Ho0.9Hf0.1O1.55/Si by ML-r²SCAN with hybrid band edges (remark: a learned potential made the glass; this method failed a lab check; 4f levels left out) => electron barrier height 1.56 eV
crystalline ZrRuN2/HfO2, with 4.5 O/nm² at the interface by ML-r2SCAN meta-GGA (remark: a learned potential made the glass; this method failed a lab check) => EWF 4.77 eV
amorphous Si82Ta18 oxide by ML-HSE06 hybrid DFT (remark: a learned potential made the glass) => predicted band gap E_g including band-tail states 5.56 eV
LuSAG (Lu3Sc2Al3O12) by ML-r2SCAN meta-GGA (remark: without LO-TO splitting) => top zone-centre optical mode 852 1/cm
Zn2P in #164 by ML-r²SCAN, quasi-harmonic to first order => direction-averaged linear expansion coefficient α_L(300 K) computed with the r2SCAN functional 20.5 ppm/K
SrCa2N2 in #73 by ML-r²SCAN+U+rVV10 => ΔH_f -0.89 eV/atom
β-Ga2O3/β-Al1.25In0.5Ga0.25O3 interface, coherently strained to (010)-oriented β-Al0.25Ga1.75O3 by an ML model of a dielectric-dependent hybrid with spin–orbit coupling (remark: this method failed a lab check) => E_v(β-Ga2O3) - E_v(β-Al1.25In0.5Ga0.25O3) 0.12 eV
CaCd on amorphous ZrO2 by ML-r2SCAN meta-GGA (remark: a learned potential made the glass) => work of adhesion W_ad for rigid separation 2.79 J/m²
Al80H15N5 glass (2.060 g/cm3) by ML-r²SCAN+rVV10 (remark: a learned potential made the glass) => elastic modulus 87 GPa
TbFeGeH2 in #194 by ML-r2SCAN meta-GGA => resistivity ρ at 300 K 53 micro-ohm cm
CuZn(110) on ZnO(11−20) (wurtzite structure) by ML-r²SCAN+rVV10 (remark: this method failed a lab check) => separation work 1.27 J/m²
MgMn4S5 in #166 by ML-r2SCAN meta-GGA => low-frequency dielectric constant 20.2
FeF2 (110) covered by NbAs2 (20-1) by ML-r²SCAN+rVV10 with HSE06 band edges (remark: this method failed a lab check) => Φ_Bn 2.17 eV
ScC3N5 in Imm2 by ML-HSE06+D3 => predicted band-gap energy 2.76 eV
SiGe (Ge content 90.625%)/InAs interface, coherently strained to (001)-oriented GaAs by ML-HSE06 with spin–orbit coupling (remark: this method failed a lab check) => E_v(Si0.09375Ge0.90625) - E_v(InAs) 0.15 eV
amorphous Si35Se30Te35 by ML-r²SCAN+D3 (remark: a learned potential made the glass) => ΔE_f -0.16 eV/atom
ErAu2/InAlAs2 (001) interface by ML-r²SCAN with HSE06 band edges (remark: this method failed a lab check; 4f levels left out) => Φ_Bn 0.29 eV
(01-11) Mg3Zr4Sc9C3O3 surface in #164 by ML-r2SCAN meta-GGA => workfunction 3.24 eV
Cs4AuCl3 in #123 by ML-r²SCAN+rVV10 => average electron effective mass 0.58 mₑ
(021) EuNi2P4 surface in #70 by ML-r²SCAN+rVV10 => E_surf 1.15 J/m²
SnO2 (100)/ferroelectric orthorhombic HfO2 (100) by ML-r²SCAN+rVV10 (remark: this method failed a lab check) => ideal work of separation (W_sep) 2.47 J/m²
BaGaSn in Amm2 by ML-r2SCAN meta-GGA => compression modulus 38.3 GPa
InF3 (11-20) covered by HfB2 (10-11), coincidence cell 3 by ML-r²SCAN+rVV10 with HSE06 band edges (remark: this method failed a lab check) => Φ_Bn 0.55 eV
amorphous Zn49W30Ag13Sc8 oxide by ML-r²SCAN+rVV10 (remark: a learned potential made the glass) => energy of formation -1.99 eV/atom